Machine-learning estimates, not calculations

## Bi(01-12)/RuSi(100)
ML-predicted r2SCAN+rVV10 results
remark: this method failed a lab check: work of separation
work of separation: 1.93 J/m²

## Pmmn RuB2(110) on P-3m1 TiTe2(0001)
ML-predicted r2SCAN+rVV10 results
work of separation: 0.83 J/m²